Machine-learning estimates, not calculations

a film of Li(110) on Nb3Au(111) was studied in ML-estimated r2SCAN+rVV10, where its ideal work of separation (W_sep) equals 2.2 J m-2.
a film of TaNi2(001) on TiRu(110) was studied in ML-estimated r2SCAN+rVV10, where its ideal work of separation (W_sep) equals 4.5 J m-2.